Estimated by a model fitted to DFT

With estimated r2SCAN+rVV10, we obtain for TmOI (001) covered by ZnSiAs2 (100) a work of separation of 0.21 J/m².
With estimated r2SCAN+rVV10, we obtain for GaGeTe (0001) covered by TaIr3 (111) (remark: this method failed a lab check: work of separation) a work of separation of 1.11 J/m².
Calculations on Pm-3m ErMg(111) on R3m MoS2(0001) with estimated r2SCAN+rVV10 (remark: this method failed a lab check: work of separation) yield a work of separation of 1.83 J/m².
With estimated r2SCAN+rVV10, we obtain for NbSi2 (0001) covered by MnBi (10-10) a work of separation of 1.72 J/m².
With estimated r2SCAN+rVV10, we obtain for KCl (100) covered by TiC (100) (remark: this method failed a lab check: work of separation) a work of separation of 0.34 J/m².
Calculations on BaO2H2 (001) covered by MgBr2 (0001) with estimated r2SCAN+rVV10 yield a work of separation of 0.27 J/m².
With estimated r2SCAN+rVV10, we obtain for Pm-3m PrCd(111) on P4/nmm PaAs2(001) a work of separation of 1.8 J/m².
With estimated r2SCAN+rVV10, we obtain for C2/c Y2MoO6(010) on P21/c Sr2B2O5(001) a work of separation of 1.14 J/m².